Surrogate-model predictions

{"compound": "La(111) on TiC(001) (rock salt structure)", "method": "ML-r²SCAN+rVV10", "remark": "this method has passed no lab check, and failed one on pairs that react", "W_sep [J/m^2]": 2.32}
{"compound": "InSb(100) [F-43m]/ScN(100) [Fm-3m] interface", "method": "ML-r²SCAN+rVV10", "W_sep [J/m^2]": 0.79}
{"compound": "Pnma SrZnO2(001) on Cmc21 Ag5SbS4(010)", "method": "ML-r²SCAN+rVV10", "W_sep [J/m^2]": 1.02}
{"compound": "TiRe(100) [Pm-3m]/RbN3(001) [I4/mcm] interface", "method": "ML-r²SCAN+rVV10", "remark": "this method failed a lab check: work of separation", "W_sep [J/m^2]": 1.75}
{"compound": "Pm-3m TmAu(111) on P213 CoSi(110)", "method": "ML-r²SCAN+rVV10", "W_sep [J/m^2]": 3.07}
{"compound": "W(111) [Im-3m]/Pt(110) [Fm-3m] interface", "method": "ML-r²SCAN+rVV10", "W_sep [J/m^2]": 6.27}
{"compound": "Cu3VS4(100) [P-43m]/KPrO2(10-14) [R-3m] interface", "method": "ML-r²SCAN+rVV10", "W_sep [J/m^2]": 1.08}
{"compound": "PtSb(10-10) [P63/mmc]/CrB4(100) [Pnnm] interface", "method": "ML-r²SCAN+rVV10", "W_sep [J/m^2]": 2.91}
{"compound": "Zr5Al3C(10-10) [P63/mcm]/ZrSi2(021) [Cmcm] interface", "method": "ML-r²SCAN+rVV10", "W_sep [J/m^2]": 3.02}
{"compound": "Nb2B3(010) [Cmcm]/Co2Si(100) [Pnma] interface", "method": "ML-r²SCAN+rVV10", "W_sep [J/m^2]": 5.73}
{"compound": "Nb21S8(110) [I4/m]/AuSn4(001) [Ccce] interface", "method": "ML-r²SCAN+rVV10", "W_sep [J/m^2]": 3.01}
{"compound": "Cu2SnTe3(010) [Imm2]/CoPt(001) [P4/mmm] interface", "method": "ML-r²SCAN+rVV10", "W_sep [J/m^2]": 2.18}